According to ML-r²SCAN, La2Mn2CuGe3 [Amm2] has a sunlight absorbed by an opaque piece of 50.3 %.